crystal, space group, method, shear modulus [GPa]
ScRh2Ga9, P4/mmm, ML-DFT (r2SCAN), 34